Estimates from a network trained on simulations for materials that may not exist.

tetragonal Rb₃In₂AlSe₆ (No. 140) by ML-DD-r2SCANH with spin-orbit coupling -> estimated Eg 3.50 eV
rhombohedral La₄C₉ (No. 161) by ML-HSE06 hybrid DFT -> estimated Eg 1.18 eV
rhombohedral FrYSe₂ (No. 166) by ML-GW (G0W0@r2SCAN) -> estimated Eg 3.33 eV
hexagonal Sr₅Mn₃O₁₂F (No. 176) by ML-HSE06 hybrid DFT -> estimated Eg 3.70 eV
trigonal Cs₅CaIn₃Pb₃F₂₂ (No. 149) by ML-HSE06 hybrid DFT -> estimated Eg 5.67 eV
monoclinic CuSe₂O₇ (No. 15) by ML-HSE06 hybrid DFT -> estimated Eg 4.07 eV
monoclinic AgMn₂GeSe₂ (No. 8) by ML-HSE06 hybrid DFT -> estimated Eg 1.01 eV
Hf3SnO8 (P1) by ML-DD-RSH-CAM with spin-orbit coupling -> estimated Eg 6.47 eV